Predictions of a model fitted to DFT for real and hypothetical materials:

We ran ML-r2SCAN+U+rVV10 on CdTcSbO7 (P-3) and found that its formation energy is -1.4 eV/atom.
When BaTiO3/PbSn0.5Ti0.5O3 on K0.5Ag0.5NbO3(001) is calculated with an ML model of a dielectric-dependent hybrid with spin–orbit coupling (remark: this method failed a lab check), the Ec(second layer) - Ec(first layer) is 0.6 eV.
When Al2MoO6 (Pbcn) is calculated with ML-r²SCAN, the hole eff. mass is 2.6 m_0.
We ran ML-r2SCAN+U and HSE06 on Ba3Ni2O5 (P4/nmm) and found that its static relative permittivity is 17.
We ran ML-r2SCAN+rVV10 on the (311) surface plane of AlPSe2S2 (P222) and found that its ionization energy is 5.9 eV.
When an AlGaSb (Al content 93.75%)/InGaP (In content 68.75%) heterostructure, (110) orientation, at the in-plane lattice constant of GaSb is calculated with ML-HSE06 with spin–orbit coupling (remark: this method failed a lab check), the Ec(second layer) - Ec(first layer) is -1.2 eV.
We ran ML-r²SCAN on Li2BeHf2N4 (P3m1) and found that its estimated Eg is 1.7 eV.
We ran ML-HSE on Th6Te5Se (C2/m) and found that its estimated Eg is 0.0 eV.
We ran ML-r²SCAN on Rb9SiAu3O5 (P-1) and found that its conduction-band effective mass is 0.9 m_0.
When U2PaW14O51 (P-1) (at 300 K) is calculated with ML-r2SCAN+U, the κL (isotopically pure) is 4 W m-1 K-1.
We ran ML-r2SCAN+rVV10 on CuAu(101) on Ti-ended Ti3SiC2(0001) (312 MAX structure) (remark: this method failed a lab check) and found that its W_sep is 4.2 J m-2.
When the (101) surface of NpTlSe (P4/nmm) is calculated with ML-r²SCAN, the surface formation energy is 0.5 J m-2.
We ran ML-HSE on RaSrNi2Pt4O12 (C2/c) and found that its high-frequency dielectric constant is 5.0.
We ran ML-r2SCAN and r2SCAN+rVV10 on Al2AsP (I-42d) and found that its high-frequency dielectric constant is 7.8.
We ran ML-r2SCAN+rVV10 on Rb3K3CdCl8 (I41/amd) and found that its hole eff. mass is 9 m_0.
When F_O in Ba6SnNb4O18 (R-3m) is calculated with ML-r2SCAN with HSE06 band edges (remark: further charges may be stable), the (+/0) charge transition level above the VBM is 4.1 eV.